Neural-network predictions (not first-principles results).

ML-DFT (r2SCAN) gives NbVMo(011) (Imma) a surface energy per unit area of 3.2 J/m^2.